Learned estimates of DFT results for real and hypothetical materials (not simulated directly)

We ran ML-r2SCAN on Ba4NaIn2AgO8 in P-1 (at 300 K) and found that its median lifetime (heat carriers) is 8.2 ps.
When Ca3Ag2Si4O14 in C2/c (at 300 K) is calculated with ML-r2SCAN, the median lifetime (heat carriers) is 5.2 ps.
We ran ML-r2SCAN on NaHgBr$_3$ in #62 (temperature: 300 K) and found that its median lifetime (heat carriers) is 4.4 ps.
We ran ML-r2SCAN on Cs1 Hf1 O3 Rb1 in P2_1/m, No. 11 (T/K = 300) and found that its median lifetime (heat carriers) is 3.16 ps.
When TaCdSiAg$_5$S$_8$ in #1 (temperature: 300 K) is calculated with ML-r2SCAN+rVV10, the median lifetime (heat carriers) is 7.8 ps.
We ran ML-r2SCAN+rVV10 on Cd$_3$ZnTe$_4$ in #121 (temperature: 300 K) and found that its median lifetime (heat carriers) is 79 ps.
We ran ML-r2SCAN on LiTlV$_2$O$_7$ in #4 (temperature: 300 K) and found that its median lifetime (heat carriers) is 3.17 ps.
When CuAl$_2$SbO$_6$ in #58 (temperature: 300 K) is calculated with ML-r2SCAN, the median lifetime (heat carriers) is 8.1 ps.
When CaMg$_9$Zn$_2$O$_{12}$ in #4 (temperature: 300 K) is calculated with ML-r2SCAN+U, the median lifetime (heat carriers) is 14.4 ps.
When Fe2MoO6 in P42/mnm (at 300 K) is calculated with ML-r2SCAN, the median lifetime (heat carriers) is 3.38 ps.
When TlVO$_3$Te in #2 (temperature: 300 K) is calculated with ML-r2SCAN, the median lifetime (heat carriers) is 2.57 ps.
We ran ML-r2SCAN+U on Sr3NiO4 in I4/mmm (at 300 K) and found that its median lifetime (heat carriers) is 9.3 ps.
When SrTaSbPtF$_{14}$ in #28 (temperature: 300 K) is calculated with ML-r2SCAN, the median lifetime (heat carriers) is 2.19 ps.
We ran ML-r2SCAN on La$_2$ScIn$_3$S$_9$ in #69 (temperature: 300 K) and found that its median lifetime (heat carriers) is 13.7 ps.
When Ba$_3$Fe$_3$NbIr$_2$O$_{14}$ in #150 (temperature: 300 K) is calculated with ML-r2SCAN+U, the median lifetime (heat carriers) is 8.8 ps.
When Cs$_3$GaS$_3$ in #14 (temperature: 300 K) is calculated with ML-r2SCAN, the median lifetime (heat carriers) is 5.7 ps.
We ran ML-r2SCAN+U on PbMg$_3$(CO$_3$)$_4$ in #155 (temperature: 300 K) and found that its median lifetime (heat carriers) is 4.3 ps.
We ran ML-r2SCAN on Lu$_2$SO$_6$ in #136 (temperature: 300 K) and found that its median lifetime (heat carriers) is 12.1 ps.
We ran ML-r2SCAN on HfGeO$_4$ in #19 (temperature: 300 K) and found that its median lifetime (heat carriers) is 16.9 ps.
We ran ML-r2SCAN on K2Na4Ge2O7 in P21 (at 300 K) and found that its median lifetime (heat carriers) is 3.47 ps.
When CdCoZrO$_4$ in #91 (temperature: 300 K) is calculated with ML-r2SCAN+U, the median lifetime (heat carriers) is 28.3 ps.
We ran ML-r2SCAN on ZnTl2Cl8 in P21/c (at 300 K) and found that its median lifetime (heat carriers) is 6.5 ps.
When WN$_2$ in #58 (temperature: 300 K) is calculated with ML-r2SCAN, the median lifetime (heat carriers) is 37.1 ps.
We ran ML-r2SCAN on Ag5SiO4 in I-4 (at 300 K) and found that its median lifetime (heat carriers) is 2.59 ps.